ML-r²SCAN+rVV10 predicts that the (01-13) facet of Gd4AlGa7Si7Ir [P-3m1] has a specific surface energy of 1.13 J/m^2.
ML-r²SCAN+rVV10 with HSE06 band edges predicts that a potassium monovacancy (V_K) in KGaTe2 [Fdd2] (remark: further charges may be stable) has a trap level Et − Ev (+1/0) of 0.16 eV.
ML-r²SCAN+U+rVV10 predicts that the (301) surface of Ba2UF8 [I4/mmm] has a VBM depth below vacuum of 5.00 eV.
ML-r²SCAN gives a NbN/AlN (10-10) Schottky junction a specific interface energy γi of 0.70 J/m^2.
ML-r²SCAN predicts that Ba3Ga3TaSi2O14 [P321] has a predicted band gap Eg of 4.57 eV.
ML-HSE06 predicts that Ni9ZnSn2 [P4/mmm] has a predicted band gap Eg of 0.00 eV.
ML-r²SCAN predicts that CaNi2F6 [Pbcn] has a bulk elastic modulus of 91 GPa.
ML-HSE06 gives NaAlSi3O8 [P-1] a predicted band gap Eg of 6.76 eV.